Estimates, from a fitted model

# ML-estimated specific electrical resistance [μΩ cm]; ML-estimated room-temperature thermal conductivity [W m⁻¹ K⁻¹]
Co2LuB2C, 43.7 24
SrCo2W2, 68 11
IrGaTbC, 89 12
Cd7Ge6, 52 14
Pd4Sn13Sr3 (Pm-3n, cubic), 56 14
Rh1.08Ge0.7Sn0.3, 89 10
CePtIn2.7Zn1.3, 34.2 23
Mo3Ge7, 87 9